# Surrogate-model predictions for possibly hypothetical materials (not calculations)

| crystal | space group | system | theory | remark | result |
|---|---|---|---|---|---|
| amorphous Ge48As10Se32S10 | - | - | ML-r²SCAN+rVV10 | a learned potential made the glass | mass per unit volume 4.60 g/cm^3 |
| yttrium dihydride contact to aluminum arsenide (001) | - | - | ML-r2SCAN | - | areal energy density of the interface -0.18 J m⁻² |
| orthorhombic SbO5V | P2_12_12_1 | Sb-on-vanadium antisite defect | ML-DD-RSH-CAM | further charges may be stable | donor level (0/+) above Ev 2.14 eV |
| lithium chloride (100) (Fm-3m)/chromia (10-11) (R-3c), lattice match 2 | - | - | ML-r²SCAN+rVV10 with HSE06 band edges | - | VBO (LiCl relative to Cr2O3) -1.25 eV |
| Zr2ThC3 | P-3m1 | (10-10) surface | an ML model of the study of adsorption in HSE06 (starting from r²SCAN's structures) | - | energy of sulfur adsorption with the Heyd–Scuseria–Ernzerhof (HSE06) functional -2.77 eV |
| Ra2YbNbO6 | Fm-3m | - | ML-HSE06 | - | estimated energy band gap 4.44 eV |
| triclinic K3CrTa4P8O32 | P1 | - | ML-HSE06 | - | formation enthalpy -2.58 eV atom⁻¹ |
| monoclinic BeSiAsP | Cc | C substitutional on As | ML-DD-RSH-CAM | further charges may be stable | acceptor level (-/0) above Ev 0.04 eV |
| Tb2AsTe | R-3m | (10-14) surface | ML-RPBE | - | ΔE_ads(CH3) at the RPBE level 0.92 eV |
| amorphous Ta88Zn12 oxide | - | - | ML-r²SCAN+rVV10 | a learned potential made the glass | E_form -2.93 eV atom⁻¹ |
| non-crystalline silicon calcium magnesium oxide (Ca/(Si+Ca+Mg) = 0.31, Mg/(Si+Ca+Mg) = 0.3) | - | - | ML-HSE06 | a learned potential made the glass | estimated bandgap energy with band tails included 5.31 eV |
| Ba2Al2SiO7 | P21 | - | ML-r2SCAN | - | ε(0) 8.6 |
| hexagonal ordered NaBr0.5Cl0.5O2 | P-6 | - | ML-r2SCAN | - | ε(0) 5.55 |
| Rb6Ca9Al6V2O27 | P21 | - | ML-HSE06 | - | estimated energy band gap 4.06 eV |
| tetragonal PbSe3 | P4/mmm | - | ML-r²SCAN+rVV10 | - | bulk modulus B0 55 GPa |
| amorphous Si52Mg39Sc9 oxynitride with 14% N | - | - | an ML model of a learned potential | - | density (d) 2.77 g/cm^3 |
| tetragonal Pt5Fe4 (112) surface | I4/mmm | - | ML-r2SCAN | - | work function Φ 4.64 eV |
| Cccm SrGa2Te4(010) on Fm-3m Cu(110), fit 2 | - | - | ML-r²SCAN+rVV10 | this method failed a lab check | interface separation energy 1.19 J m⁻² |
| monoclinic Ni9Cu15O32 (40-1) surface | C2/m | - | ML-r2SCAN | - | E_surf 1.21 J m⁻² |
| La2GeP2O2 | P-4m2 | - | ML-r²SCANh | without LO-TO splitting | highest phonon wavenumber at q = 0 (without LO–TO splitting) 501 cm^-1 |
| NiIn | P213 | In migration by the interstitial mechanism, path: the easiest | ML-r²SCAN on a learned potential's paths | - | Em 0.17 eV |
| trigonal Fe8AlNb5Ti2U | P3m1 | neutral Fe vacancy defect, under iron-rich conditions | ML-r2SCAN | - | defect formation energy 1.69 eV |
| largely disordered Ca3Ba deposited on a-Al2O3 | - | - | ML-r2SCAN | a learned potential made the glass | unrelaxed work of adhesion 3.01 J m⁻² |
| tetragonal ordered AgIn0.5Ga0.5Te2 | I-4 | Te vacancy defect | ML-r²SCAN+rVV10 with HSE06 band edges | further charges may be stable | acceptor level (-/0) above Ev 0.74 eV |
| calcium telluride (100) (Fm-3m)/Ca3SiO (100) (Pnma) | - | - | ML-r²SCAN+rVV10 with HSE06 band edges | - | VBO (CaTe relative to Ca3SiO) -2.17 eV |
| orthorhombic BaSiN2 | Cmce | C substitutional on N, at the chemical potential limit most favorable to the defect | ML-r²SCAN with HSE06 band edges | further charges may be stable | energy of defect formation with the Fermi level at the gap centre 1.13 eV |
| non-crystalline ZrBAlON (29 at.% Zr, 6.8 at.% B, 4 at.% Al, 32.5 at.% O and 27.7 at.% N) | - | - | ML-r²SCAN+rVV10 | a learned potential made the glass | mass per unit volume 5.01 g/cm^3 |
| cubic Ir3Sr2O9 | I23 | - | ML-r2SCAN | without LO-TO splitting | highest phonon wavenumber at q = 0 (without LO–TO splitting) 687 cm^-1 |
| monoclinic Th4PrGe5 | P2/m | - | ML-r2SCAN | - | bulk modulus B0 85 GPa |
| Ca3MgSe4 | P4/mmm | - | ML-r2SCAN | - | electronic contribution to the dielectric constant from r2SCAN 5.38 |
| orthorhombic CsTe3O6 | Immm | - | ML-r²SCAN+rVV10 | - | bulk modulus B0 34.1 GPa |
| tetragonal Al4RhSrSi2 | P4/mmm | - | ML-r2SCAN | - | unscreened plasma frequency 3.63 eV |